Surrogate-model predictions

| Crystal | Theory | Remark | Ideal work of separation (W_sep) [J m-2] |
|---|---|---|---|
| Pb(111) [Fm-3m]/RuO2(101) [P42/mnm] stack | ML-predicted r2SCAN+rVV10 | - | 1.17 |
| Cu3Al(021) [Pmmn]/ZnO(10-10) [P63mc] stack | ML-predicted r2SCAN+rVV10 | this method failed a lab check: work of separation | 1.78 |
| F-43m AlAs(110) on P-3m1 Ba5Ta4O15(0001) | ML-predicted r2SCAN+rVV10 | - | 0.34 |
| NiAl(111) [Pm-3m]/GeS(001) [Pnma] stack | ML-predicted r2SCAN+rVV10 | this method failed a lab check: work of separation | 1.67 |